ML estimates for materials that may not exist (not calculations)

Formula, Symmetry, Method, Estimated bandgap energy [eV]
Hf2Ni5Zr, I4/mmm, ML-DFT-r2SCAN, 0.00